| Formula | Functional | Remark | Result |
|---|---|---|---|
| amorphous SiO2/HfO2 with an oxide layer of 50% Lu and 50% Dy | ML-r2SCAN meta-GGA | a learned potential made the glass; this method failed a lab check; the HfO2 is largely crystalline | ΔVth -0.308 V |
| Nb3Mo gate electrode on a-Al2O3 | ML-r2SCAN meta-GGA | a learned potential made the glass | unrelaxed work of adhesion 2.71 J/m² |